Estimated by a model fitted to DFT

[estimated HSE06] quartz-type GeO2, In on Ge's site next to K on Ge's site: binding energy (positive if they attract) (between neutral defects) = 1.95 eV
[ML-estimated HSE06] α-Al2O3, Cl-on-O substitution in the first coordination shell of a single P atom replacing Al: binding energy for E_F pinned at the valence band's top = -0.51 eV
[ML-estimated HSE06] 2H-WSe2 (P63/mmc), C on Se's site next to K on W's site: binding energy (positive if they attract) (C_Se(-1) + K_W(-1) → C_Se–K_W(-2)) = 0.89 eV
[ML-predicted HSE06] wurtzite GaN, Na on Ga's site next to Zr on Ga's site: binding energy with the Fermi level at the valence band's top = 0.21 eV
[ML-estimated HSE06] bixbyite In2O3, nearest-neighbor pair of Mo on the In site and Al at an In site: stabilization energy of the pair in Al_In(0) + Mo_In(+1) → Al_In–Mo_In(+1) = 0.01 eV
[surrogate HSE06] monoclinic HfO2 (P21/c), single W atom replacing Hf in the first coordination shell of C occupying one O site: binding energy (positive if they attract) (C_O(-2) + W_Hf(+1) → C_O–W_Hf(-1)) = 2 eV
[surrogate HSE06] germanium, Sb replacing a Ge atom paired with a Na atom at an interstitial site: binding energy of the complex formed via Sb_Ge(+1) + Na_i(+1) + 2 e⁻ → Sb_Ge–Na_i(0) = -0.03 eV
[ML-estimated HSE06] bixbyite Y2O3, gallium replacing an yttrium atom paired with zinc in place of one yttrium atom: binding energy (positive if they attract) (Ga_Y(0) + Zn_Y(0) → Ga_Y–Zn_Y(0)) = 0.58 eV